Estimated by a model fitted to DFT

| Crystal | Functional | Remark | Work of separation [J/m^2] |
|---|---|---|---|
| NbGa3(101) (I4/mmm) on an InPS4(100) (I-4) substrate | ML-predicted r2SCAN+rVV10 | this method failed a lab check: work of separation | 1.47 |
| interface between CuAu(101) and rutile-structured TiO2(101) | ML-predicted r2SCAN+rVV10 | this method failed a lab check: a work of adhesion's change between two substrates | 0.81 |
| SrHg(110) (Pm-3m) on a MgB2(10-11) (P6/mmm) substrate | ML-predicted r2SCAN+rVV10 | - | 1.57 |
| Mg(0001) (P63/mmc) on a LaPt2(110) (Fd-3m) substrate | ML-predicted r2SCAN+rVV10 | - | 2.43 |
| Sr(0001) (P63/mmc) on an Ac2O3(01-11) (P-3m1) substrate | ML-predicted r2SCAN+rVV10 | this method failed a lab check: work of separation | 0.77 |
| AlF3(01-12) (R-3c) on a Sb2TeSe2(0001) (R3m) substrate | ML-predicted r2SCAN+rVV10 | - | 0.22 |
| P42/mnm MgF2(110) on I41/a SrZnF4(101) | ML-predicted r2SCAN+rVV10 | - | 0.97 |
| PtTe2(0001) (P-3m1) on a RbYS2(0001) (R-3m) substrate | ML-predicted r2SCAN+rVV10 | this method failed a lab check: work of separation | 0.27 |
| Ta2Ni(110) (I4/mcm) on a CoAl(110) (Pm-3m) substrate | ML-predicted r2SCAN+rVV10 | - | 4.66 |
| ZnIn2Te4(100) (I-4) on an Ag2ZnSnS4(001) (I-42m) substrate | ML-predicted r2SCAN+rVV10 | - | 0.33 |
| Pm-3m ZrRu(111) on P-3m1 AgScSe2(10-12) | ML-predicted r2SCAN+rVV10 | this method failed a lab check: work of separation | 2.41 |
| Pm-3m TiTc(100) on Fd-3m Si(100) | ML-predicted r2SCAN+rVV10 | this method failed a lab check: work of separation | 5.2 |
| Fm-3m Th(110) on Pm-3n W(110) | ML-predicted r2SCAN+rVV10 | - | 4.04 |
| Cu(001) on Si3N4(0001) (β-silicon nitride structure) | ML-predicted r2SCAN+rVV10 | this method failed its lab check | 1.66 |
| Hf3Te2(001) (I4/mmm) on a TiC(100) (Fm-3m) substrate | ML-predicted r2SCAN+rVV10 | - | 0.43 |
| interface between Ni(111) and Ti2N(101) | ML-predicted r2SCAN+rVV10 | this method has passed no lab check, and failed one on pairs that react | 3.57 |
| Fm-3m LaH2(111) on Pm-3m HoRh(100) | ML-predicted r2SCAN+rVV10 | - | 2.67 |
| NdMg2(110) (Fd-3m) on a Pt2Ge3(100) (Pnma) substrate | ML-predicted r2SCAN+rVV10 | - | 2.99 |
| Mo5Si3(100) (I4/mcm) on an ErSb(100) (Fm-3m) substrate | ML-predicted r2SCAN+rVV10 | - | 2.29 |
| interface between Be(0001) and Ta2C(01−12) | ML-predicted r2SCAN+rVV10 | this method has passed no lab check, and failed one on pairs that react | 3.46 |
| Hf2Ge(101) (I4/mcm) on an YSi2(10-10) (P6/mmm) substrate | ML-predicted r2SCAN+rVV10 | - | 2.95 |
| Cmcm InVO4(010) on Pnma SrY2O4(100) | ML-predicted r2SCAN+rVV10 | - | 0.8 |
| CdBr2(0001) (P63mc) on a Bi2Te2Se(0001) (R-3m) substrate | ML-predicted r2SCAN+rVV10 | - | 0.2 |
| PdAs2(100) (Pa-3) on a VFeSb(100) (F-43m) substrate | ML-predicted r2SCAN+rVV10 | this method failed a lab check: work of separation | 2.8 |